compound; method; remark; ρ [g cm⁻³]
a-Mg13Si18As5Se64; ML-r2SCAN+rVV10; a learned potential made the glass; 3.59